Mo7W in #166, (01-12) slab; ML-DFT-r2SCAN; surface energy 3.28 J/m2
CrMn2Ru5 in Cm, (100) surface; ML-DFT-PBEsol; surface energy 3.05 J/m2